# ML estimates for real and hypothetical materials (not calculations)

## Re12H10N2O5Pb in Cc
ML-r²SCAN+rVV10 results
average sound velocity: 2.52 km s⁻¹

## Nb2InAuC2 in C2/c
ML-r2SCAN results
average sound velocity: 3.12 km s⁻¹

## Au$_{2}$Mo$_{4}$Ga$_{7}$Hf$_{2}$C$_{3}$ in No. 65
ML-r2SCAN results
average sound velocity: 3.29 km s⁻¹

## Sr2Bi3 in Immm
ML-r²SCAN+rVV10 results
average sound velocity: 1.79 km s⁻¹

## CaDyInSn in Pmmm
ML-r2SCAN results
average sound velocity: 2.34 km s⁻¹

## BeReYB$_{3}$ in No. 55
ML-r2SCAN results
average sound velocity: 5.03 km s⁻¹

## Sr2Ca3Mg in Cmmm
ML-r2SCAN results
average sound velocity: 2.20 km s⁻¹

## Rh$_{3}$Pt$_{4}$Ni$_{3}$Cu$_{3}$Hf$_{3}$Ca$_{6}$ in No. 216
ML-r2SCAN results
average sound velocity: 2.42 km s⁻¹